Machine-learning estimates, not calculations

ML-estimated r²SCAN+rVV10 run on P4/mbm Mo3B2(100) on P-6m2 ZrTe(11-20) finished: work of separation (WoS) = 3.13 J/m²
ML-estimated r²SCAN+rVV10 run on ZrB2(0001)/PtSe2(0001) interface finished: work of separation (WoS) = 2.53 J/m²
ML-estimated r²SCAN+rVV10 run on Fm-3m Au(111) on R-3c RhF3(0001) (remark: this method failed a lab check: work of separation) finished: work of separation (WoS) = 1.32 J/m²
ML-estimated r²SCAN+rVV10 run on Pb(001)/SrO-terminated cubic perovskite-type SrTiO3(001) interface (remark: this method failed a lab check: a work of adhesion's change between two substrates) finished: interfacial cleavage energy = 0.4 J/m²